These calculated values have been blurred a little, so none is exact

approximate r2SCAN run on GeO2, B_int [+3], rutile finished: migration barrier (along [0 0 1]) = 0.53 eV